Machine-learning estimates, not calculations

surrogate HSE06 hybrid DFT predicts that Fe_i migration in 3C-silicon carbide (charge state +3) has a migration barrier of 3.1 eV.